Output of a DFT surrogate for known or invented materials (not simulated directly)

formula	symmetry	case	theory	remark	result
Cr2IrB2	Imm2	-	ML-r²SCAN	-	plasma energy ħω_p 2.18 eV
bilayer of HfNBr	-	-	ML-r²SCAN+rVV10	this method failed a lab check	separation work 0.254 J/m^2
Mg$_{6}$N$_{2}$Te$_{3}$	R$\bar{3}$c	-	ML-r²SCAN+rVV10	without LO-TO splitting	highest Γ-point phonon frequency 592 cm⁻¹
amorphous Ga$_{18}$Si$_{21}$As$_{14}$S$_{47}$	-	-	ML-HSE	a learned potential made the glass	estimated E$_{g}$ (without band tails) 2.55 eV
CaGa/HfO$_{2}$ interface, with 7 interfacial O atoms per nm²	-	-	ML-r²SCAN	a learned potential made the glass	work of separation with slabs frozen at the interface geometry 3.11 J/m^2
YPd5P	P4/mmm	-	ML-r²SCAN	-	plasma energy ħω_p 3.26 eV
BeSiAs$_{2}$	I$\bar{4}$2d	Cu substitutional on Be, in the growth environment that most promotes this defect	ML-r²SCAN with HSE06 band edges	further charges may be stable	formation energy with the Fermi level at midgap 0.31 eV
AuVSe2	P63/mmc	V vacancy	ML-r²SCAN+rVV10 with HSE06 band edges	further charges may be stable	acceptor ionization energy (0/-1) 0.41 eV
amorphous P68B17Si15 oxide	-	-	ML-r²SCAN	a learned potential made the glass	static relative permittivity ε$_{r}$ 4.64
Co$_{2}$MnAl (110)/Au$_{2}$O$_{3}$ (010)	-	-	ML-r²SCAN+rVV10 with HSE06 band edges	this method failed a lab check	barrier height Φ$_{Bn}$ 1.23 eV
Cs2LuF5	Cmcm	-	ML-r²SCAN	-	effective mass of electrons 0.52 m₀
bilayer of SiSbSe	-	-	ML-r²SCAN+rVV10	this method failed a lab check	separation work 0.269 J/m^2
amorphous SiO$_{2}$/HfO$_{2}$ with a mixed-oxide dipole layer (50% P, 50% Li)	-	-	ML-r²SCAN	a learned potential made the glass; this method failed a lab check; the HfO2 is largely crystalline	threshold voltage shift -0.745 V
Co$_{2}$SAl	Fm$\bar{3}$m	-	ML-GGA-PBEsol	-	ρ(300 K) 18.6 μΩ cm
Hg0.125Zn0.875Se/In0.0625Ga0.9375As on Ge(001)	-	-	ML-HSE06 + SOC	this method failed a lab check	VBM of Hg$_{0.125}$Zn$_{0.875}$Se relative to In$_{0.0625}$Ga$_{0.9375}$As -0.71 eV
MgRh2O4	P-62c	-	ML-r²SCAN+rVV10	-	estimated energy gap 1.35 eV
Mn$_{4}$Rh$_{3}$Pt	R$\bar{3}$m	-	ML-r²SCAN	-	incompressibility 179 GPa
Y$_{3}$HfBi$_{5}$ (10$\bar{1}$2) surface	P6$_{3}$/mcm	-	ML-RPBE	-	DFT-RPBE adsorption energy E$_{ads}$ of H -0.21 eV
KRbB$_{2}$Cl$_{8}$	Pm	-	ML-r²SCAN+rVV10	-	estimated energy gap 6.42 eV
Ca$_{2}$N$_{3}$ (010) surface	Pnma	-	ML-LDA	-	WF 2.63 eV
Cs3Sb2Br9	P-3m1	-	ML-r²SCAN	-	formation energy -1.34 eV atom⁻¹
CaCl$_{2}$ (010)/monoclinic Ga$_{2}$O$_{3}$ (100) heterostructure	-	-	ML-r²SCAN+rVV10 with HSE06 band edges	-	VBM of CaCl$_{2}$ relative to Ga$_{2}$O$_{3}$ 0.28 eV
amorphous Zr52C43Ti5 oxide	-	-	ML-r²SCAN	a learned potential made the glass	static relative permittivity ε$_{r}$ 14.5
CeFe2P2	I41/a	-	ML-r²SCAN	-	ρ(300 K) 93 μΩ cm
LaBi2MoSe2	C2/m	-	ML-r²SCAN	-	formation energy -0.86 eV atom⁻¹
monolayer GaS on TiN(100)	-	-	ML-r²SCAN+rVV10	-	unrelaxed interfacial cleavage energy 0.70 J/m^2
CsIrH$_{6}$	R$\bar{3}$	-	ML-r²SCAN	-	estimated energy gap 2.43 eV
SrMg(SO4)2	R-3	-	ML-r²SCAN	-	static k value 8.9
sodium cobalt fluoride NaCo₇F₁₆	P4₂/mbc	-	ML-r²SCAN+U+rVV10	-	effective mass of electrons 24.6 m₀
Cd$_{2}$GeAs$_{4}$	Pnma	interstitial H atom	an ML model of the study of a defect (r²SCAN, against HSE06's band edges)	further charges may be stable	defect formation energy at mid-gap under the most favorable growth conditions 1.42 eV
SbGaSe3	Ama2	-	ML-r²SCAN and r²SCAN+rVV10	-	static k value 18.4
crystalline AlNb/HfO$_{2}$ interface	-	-	ML-r²SCAN	a learned potential made the glass	work of separation with slabs frozen at the interface geometry 2.52 J/m^2